Surrogate-model predictions

Compound  Symmetry  Case  Functional  Remark  Result
zinc-blende GaAs  -  As on Ga's site next to Hf on Ga's site  ML-estimated HSE06  -  complex binding energy, As_Ga(+1) + Hf_Ga(+1) → As_Ga–Hf_Ga(+2) -0.2 eV
Sc2O3  -  Re_Sc–V_Sc pair, q = +1, bixbyite  surrogate r2SCAN  -  migration barrier 3.34 eV
ZrO2  P21/c  migration of interstitial Bi, monoclinic, charge +5  estimated r2SCAN  -  hopping barrier for long-range diffusion 2.39 eV
4H-SiC  -  nearest-neighbor pair of S at a C site and Cl replacing a C atom  ML-HSE06  shallow levels aren't counted  +3/+1 ionization level above the VBM 1.87 eV
monoclinic HfO2  -  vacancy on the Hf sublattice directly beside interstitial Ni  surrogate HSE06  -  neutral complex dissociation energy 5.69 eV
ZnS  F-43m  0 state of interstitial Sn, zinc-blende  ML-predicted HSE06  -  migration barrier 0.82 eV
α-GaN  -  Zr in place of one Ga atom beside N in place of one Ga atom  ML-predicted HSE06  -  binding energy of the +2 complex 0.08 eV
w-AlN  -  substitutional Fe on the Al site directly beside a single H interstitial  surrogate HSE06  -  pair binding energy (Fe_Al(-1) + H_i(-1) → Fe_Al–H_i(-2)) -0.21 eV
SiO2  -  Y on interstitial sites in the +3 charge state, α-quartz  surrogate HSE06  -  rate-limiting migration barrier 0.58 eV
β-Ga2O3  -  Na_Ga-Y_Ga pair  ML-predicted HSE06  -  binding energy (positive if they attract) (Na_Ga(0) + Y_Ga(0) → Na_Ga–Y_Ga(0)) 0.3 eV
cubic GaP  -  Se in place of one P atom next to substitutional Ta on the Ga sublattice  ML-predicted HSE06  -  binding energy (attraction positive) for Se_P(+1) + Ta_Ga(+2) → Se_P–Ta_Ga(+3) -0.97 eV
bixbyite In2O3  -  Mo replacing an In atom next to a Cu atom at an interstitial site  ML-HSE06  -  binding energy at E_F = the conduction band's bottom 0.12 eV
InGaZnO4  P2/m  La substituting for In paired with a vacancy on the Ga site, an ordered alloy  ML-HSE06  shallow levels aren't counted  +1/0 thermodynamic level (from VBM) 0.79 eV
α-Al2O3  -  first-neighbour pair formed by interstitial Ni and an extra Na atom between lattice sites  estimated HSE06  shallow levels aren't counted  thermodynamic +3/+2 level above the valence band 2.46 eV
Ge  Fd-3m  Cd hopping via vacancies, diamond-cubic, on Ge's site, paired with a vacancy of Ge, charge -2  ML-r2SCAN  -  migration barrier 1.28 eV
HfZrO4  Pc  nearest-neighbor pair of Ti replacing a Zr atom and Li replacing a Zr atom, an ordered alloy  estimated HSE06  -  energy lowering upon pairing, Li_Zr(-3) + Ti_Zr(-1) → Li_Zr–Ti_Zr(-4) -0.31 eV